Surrogate-model predictions

Compound, Space group, Case, Theory, Remark, Result
zinc-blende SiGe, -, "Mn on Ge's site next to interstitial Be, an ordered alloy", ML-predicted HSE06, shallow levels aren't counted, energy of the 0/-1 transition above the valence band top 0.77 eV
sinoite (Si2N2O), -, Al occupying one Si site directly beside the P_N substitutional defect, ML-estimated HSE06, shallow levels aren't counted, thermodynamic +1/0 level above the valence band 1.29 eV
HfO2, Pca21, Hf substituting for O next to Na at a Hf site, surrogate HSE06, shallow levels aren't counted, "-2/-3 level, VBM-referenced 4.51 eV"
α-Al2O3, -, nearest-neighbour pair of a vacant Al site and a single Be atom replacing Al, ML-estimated HSE06, shallow levels aren't counted, transition level above valence band (0/-1) 1.48 eV
zinc-blende InP, -, F_P-Ge_In complex, ML-estimated HSE06, shallow levels aren't counted, +1/0 charge-state transition energy above the VBM 1.29 eV
alpha-quartz GeO2, P3121, complex of a F_O substitution and Li at a Ge site, ML-predicted HSE06, shallow levels aren't counted, ε(+1/0) above the valence band maximum 1.1 eV
zinc-blende GaP, F-43m, complex of Mo in place of one Ga atom and an Y atom occupying a Ga site, ML-predicted HSE06, shallow levels aren't counted, 0/-1 ionization level above the VBM 1.75 eV
bulk hexagonal BN, -, Ca on B's site next to interstitial F, surrogate HSE06, shallow levels aren't counted, ε(+2/+1) above the valence band maximum 0.28 eV
diamond cubic Si, Fd-3m, substitutional zinc on the silicon sublattice beside antimony substituting for silicon, surrogate HSE06, shallow levels aren't counted, thermodynamic charge transition level (0/-1) from the valence band 0.29 eV
4H-SiC, -, complex of a Li interstitial and an O atom at an interstitial site, surrogate HSE06, shallow levels aren't counted, thermodynamic charge transition level (+1/-1) from the valence band 2.14 eV
β-Ga2O3, -, Al on Ga's site next to Nb on Ga's site, ML-estimated HSE06, shallow levels aren't counted, +1/0 ionization level above the VBM 3.61 eV
α-quartz SiO2, P3221, one Ca atom in place of a host Si atom immediately neighbouring one P atom in place of a host O atom, ML-HSE06, shallow levels aren't counted, +3/+1 ionization level above the VBM 1.77 eV